ML-r2SCAN+rVV10 predicts that P-3m1 Tm2O2S(0001) on Fm-3m Pd(111), fit 2 (remark: this method failed a lab check) has a work of separation of 1.62 J/m².
ML-r²SCAN predicts that Mg$_{15}$RuSi$_{16}$O$_{48}$ (space group Cm, no. 8) has a bulk modulus of 212 GPa.
ML-r²SCAN gives the (0001) surface plane of Cs$_{2}$Ta$_{3}$Al$_{5}$Ir$_{2}$O$_{19}$ (space group P$\bar{3}$m1, no. 164) an ionization potential of 3.14 eV.
ML-r²SCAN predicts that calcium metaniobate (CaNb$_{2}$O$_{6}$) (space group Cm, no. 8) has a shear modulus of 55 GPa.
ML-r2SCAN+rVV10 gives the (11$\bar{2}$) surface plane of vanadium(V) oxyfluoride (VOF$_{3}$) (space group P2$_{1}$/c, no. 14) a surface energy of 0.18 J/m².
an ML model of the study of a defect (r2SCAN+rVV10, against HSE06's band edges) predicts that interstitial Al in Fe2GeI4 (space group P-3m1) (remark: further charges may be stable) has a defect's formation energy in mid-gap, under the growth that favours it of 2.65 eV.
ML-r²SCAN predicts that CsYW$_{2}$O$_{8}$ (space group P2/c, no. 13) (remark: without LO-TO splitting) has a top optical phonon of 951 cm⁻¹.
ML-LDA gives the (010) surface plane of VWTe$_{4}$ (space group Cm, no. 8) a work function of 4.97 eV.
ML-r²SCAN predicts that the (112) surface plane of Ga$_{3}$O$_{4}$F (space group C2/m, no. 12) has a surface energy of 0.95 J/m².
ML-r2SCAN+rVV10 gives Rh(NH3)(NH2)F2 (space group P21/c) a hole mass of 3.6 m_e.
ML-r²SCAN gives a neutral Sr vacancy in Sr3Co4Ga4 (space group Immm) (Sr-rich) a defect formation energy of 2.14 eV.
ML-HSE06 gives CsMgYSe$_{2}$S (space group P2$_{1}$/m, no. 11) an estimated band gap of 3.27 eV.
ML-r2SCAN+rVV10 with HSE06 band edges predicts that the VSe$_{2}$–1L-InSe interface (remark: this method failed a lab check) has an electron barrier of 1.05 eV.
an ML model of a dielectric-dependent hybrid + SOC predicts that Ba$_{x}$Ca$_{1-x}$SnO$_{3}$ (x = 0.5)/BaSnO$_{3}$, coherently strained to (001)-oriented LaAl$_{0.25}$Y$_{0.75}$O$_{3}$ (remark: this method failed a lab check) has a hole barrier from the first layer into the second of -0.11 eV.
ML-r2SCAN+rVV10 gives ruthenium tetracarbonyl (RuC$_{4}$O$_{4}$) (space group Ibam, no. 72) a mean electron mass of 2.76 electron masses.
ML-r2SCAN with HSE06 band edges predicts that AlGaN$_{2}$(000$\bar{1}$) with an InBi overlayer (remark: this method failed a lab check) has an electron barrier of 2.76 eV.
ML-r2SCAN+rVV10 with HSE06 band edges predicts that Cu(111) deposited on KBr(110) has an electron barrier of 2.30 eV.
ML-HSE06 predicts that K2Lu3ThTi2B3O16 (space group Cmc21) has an estimated band gap of 4.62 eV.
ML-r²SCAN predicts that ScTi$_{3}$C$_{4}$ (space group Pm$\bar{3}$m, no. 221) has a resistivity at 300 K of 10.0 μΩ cm.
ML-r2SCAN+rVV10 with HSE06 band edges gives a Fd$\bar{3}$m MgAl$_{2}$O$_{4}$(110)/Fm$\bar{3}$m Li$_{2}$Te(110) heterostructure a valence offset (film less substrate) of -3.17 eV.
ML-r²SCAN predicts that amorphous Ta53B18Ni20W9 (remark: a learned potential made the glass) has a formation energy of -0.10 eV/atom.
ML-HSE06 gives strontium pyroniobate (Sr$_{2}$Nb$_{2}$O$_{7}$) (space group R3m, no. 160) an estimated band gap of 4.03 eV.
ML-r2SCAN+rVV10 gives Pm$\bar{3}$m NiAl(110) deposited on I4$_{1}$/amd BaCu$_{2}$O$_{2}$(001), lattice match 2 (remark: this method failed a lab check) a work of separation of 1.58 J/m².
ML-r²SCAN predicts that Ta$_{2}$Ti$_{5}$Sn (space group I4/mmm, no. 139) has a plasma frequency of 2.81 eV.
ML-r²SCAN predicts that amorphous Co$_{0.65}$Nb$_{0.19}$Hf$_{0.11}$Ge$_{0.05}$ (remark: a learned potential made the glass) has a formation energy of -0.03 eV/atom.
ML-DD-RSH-CAM gives Ni on Mo's site in SrMoO4 (space group I41/a) (remark: further charges may be stable) a transition level above valence band (0/-1) of 2.94 eV.
ML-r²SCAN predicts that an InPt electrode on HfSiO$_{4}$ (remark: a learned potential made the glass; this method failed a lab check) has an effective work function of 4.36 eV.
ML-r2SCAN+rVV10 predicts that a neutral Se-site vacancy in NpMo$_{6}$Se$_{3}$O$_{5}$ (space group R3, no. 146) (μ_Se at the Se-rich limit) has a defect formation energy of 3.80 eV.
an ML model of a dielectric-dependent hybrid + SOC gives BaZr0.75Ti0.25O3/LaAl0.75Y0.25O3 on SrSnO3(001) (remark: this method failed a lab check) an electron barrier from the first layer into the second of 2.04 eV.
ML-r²SCAN gives a neutral Zn-site vacancy in FeZn$_{3}$ (space group Pm$\bar{3}$m, no. 221) (μ_Zn at the Zn-rich limit) a defect formation energy of 0.96 eV.
ML-r2SCAN+rVV10 gives amorphous Al78Si22 oxynitride with 50% N (remark: a learned potential made the glass) a density of 3.08 g/cm³.
ML-r²SCAN predicts that KRb6CuSb2As2Au4 (space group P21/m) has a shear modulus of 8.5 GPa.